# ML estimates for known or invented materials

## F9InY2 [P-3m1, trigonal]
ML-r2SCAN meta-GGA results
transverse acoustic velocity: 2.99 km s⁻¹

## AlF3 [Cmcm]
ML-r2SCAN shifted to the HSE06 gap results
index of refraction at 589 nm: 1.338

## AlGaSe5Sr2 [Cmc2_1, orthorhombic], Pr atom occupying a Sr lattice site, in the growth that favours it most
ML-r2SCAN+rVV10 with HSE06 band edges results
remark: further charges may be stable
E_f(q = +1, EF = E_VBM): -1.24 eV

## CrPdSrTe3 [P2_1/m, monoclinic]
ML-r2SCAN+rVV10 results
C11: 64 GPa